Approximate values: calculated results with some random noise added.

For Ta diffusing interstitially in bulk 2H-WSe2 (P63/mmc, net charge 0, unpaired electrons: 5) (remark: If the spin changes on the way, to 1 unpaired electrons, the barrier in r2SCAN could be as low as 1.43 eV; If the spin changes on the way, to 3 unpaired electrons, the barrier in r2SCAN in the smaller cell could be as low as 1.36 eV), the approximate r²SCAN migration barrier (within the (0 0 1) plane) is about 1.58 eV.
Turning to Ca in Al at 550 K, the approximate r²SCAN free energy of segregation to grain boundaries amounts to -1.09 eV.
The value we adopt for the approximate HSE06 binding energy (positive if they attract) (between neutral defects) of N on P's site next to a vacancy of Ga in zinc-blende GaP (F-43m) (remark: N_P–v_Ga can rearrange into a lower defect; v_Ga can rearrange into a lower defect) is about 0.6 eV.
As for TiNi on β-Ga2O3(100) (remark: this method failed its lab check), the hole barrier with approximate r²SCAN with HSE06 band edges comes out at 3.57 eV.
In this work, the upper bound on the migration barrier (within the (0 0 1) plane) for Br diffusing interstitially in ordered crystalline InGaZnO4 (P2/m, singly positive) at the approximate r²SCAN level is 1.49 eV.
Note on O on As's site next to interstitial H in zinc-blende GaAs (F-43m): binding energy (positive if they attract) (between neutral defects) with approximate HSE06 is 2.43 eV.
Method: approximate HSE06; property: segregation energy (from the interior of Al0.5Ga0.5As); structure: Al0.5Ga0.5As on GaAs(001) with F incorporated interstitially at the interface (1.56 x 10^14 cm^-2); value: about -0.03 eV.
This section concerns H as an interstitial at the interface of GaAs on Ge(001) (1.55×10¹⁴ per cm²) (remark: another sort of site lies lower), whose segregation energy (from the interior of Ge) in approximate r²SCAN is -0.15 eV.
Based on approximate r²SCAN with HSE06 band edges, the hole barrier for Ti2AlN on InAlP2(001) (remark: this method failed a lab check: a barrier's change between two contacts on one III–V crystal; this method failed a lab check: a barrier's change between two nitrides or other such compounds on Si or Ge) is estimated at about 2.07 eV.
If you need the transition level above valence band (+2/+1) for a defect pair of a C interstitial and a C interstitial in 4H-SiC, approximate HSE06 gives 0.07 eV.
Our approximate HSE06 estimate of the binding energy (positive if they attract) (Mg_Ga(-1) + v_Ga(+1) → Mg_Ga–v_Ga(0)) for a defect pair of a Ga vacancy and Ga-site Mg in gallium nitride GaN (remark: the host may rearrange around Mg_Ga–v_Ga(0); Mg_Ga–v_Ga can rearrange into a lower defect) is about 0.5 eV.
Q: What is the approximate HSE06 segregation energy (from the interior of In0.5Al0.5As) for Si in place of Al, Ga or In at the interface of In0.5Al0.5As on In0.5Ga0.5As(001) (1.44×10¹⁴ per cm²)? A: about -0.13 eV.
For a defect pair of Li in an interstitial position and Ga-site Zn in monoclinic Ga2O3, the binding energy (positive if they attract) (between neutral defects) expected from approximate HSE06 is about 3.7 eV.
The approximate PBE0 data give the binding energy (positive if they attract) (Ca_Al(-1) + Zr_Al(0) → Ca_Al–Zr_Al(-1)) for Ca on Al's site next to Zr on Al's site in α-Al2O3 (R-3c) as about 0.6 eV.
The entry for silicon contacted by amorphous Ti0.50Si0.50 (sample 13) with B in place of Si at site 1 of plane 5 (4 neighboring Si atoms) records the approximate r²SCAN (VASP, relaxed) shift of the electron barrier as 0.89 eV.
